monoclinic Au₂Pd (space group C2/m) by ML-r2SCAN → resistivity ρ at 300 K 3.90 μΩ·cm
monoclinic Ni₁₅Ag₃As₁₅Pt₂ (space group Cm) by ML-PBEsol with spin–orbit coupling → resistivity ρ at 300 K 42.2 μΩ·cm
orthorhombic AlCoEr (space group Amm2) by ML-PBEsol → resistivity ρ at 300 K 94 μΩ·cm
tetragonal Al₃CuSr (space group I4mm) by ML-r2SCAN → resistivity ρ at 300 K 10.5 μΩ·cm